ML-r2SCAN predicts that SrCaPF [P4/nmm, No. 129] has a high-frequency dielectric constant ε_∞ of 5.1.
ML-r2SCAN+rVV10 predicts that P6222 TaGe2(10-10) on Fm-3m Cu(100) (remark: this method failed a lab check) has an interfacial work of separation of 3.0 J m⁻².
ML-DD-RSH-CAM gives substitutional F on the S site in InCr5S8 (indium chromium sulfide) [C2/m, No. 12] (remark: further charges may be stable) a (1−/0) acceptor level above the valence band of 1.8 eV.
ML-r2SCAN gives TaAlP (tantalum aluminum phosphide) [P-62m, No. 189] an estimated band-gap energy of 0.0 eV.
ML-r2SCAN+rVV10 gives a neutral vacancy on the Si sublattice in GaSiSe3 [P-31m, No. 162] (Si-rich) an energy of formation of 2.1 eV.
ML-r2SCAN predicts that NaLaNb2O7 [P4/mmm] has a formation enthalpy of -3.1 eV atom⁻¹.
ML-r2SCAN with hybrid band edges predicts that a-Ge0.7Si0.3O1.71N0.19/Si (remark: a learned potential made the glass; this method failed a lab check) has a conduction band offset (CBO, Ge0.7Si0.3O1.71N0.19 minus Si) of 1.1 eV.
ML-r2SCAN gives a-SiO2/a-HfO2 (oxide layer: 50% V + 50% Gd) (remark: a learned potential made the glass; this method failed a lab check; the HfO2 is largely crystalline) a Vth change of -0.26 V.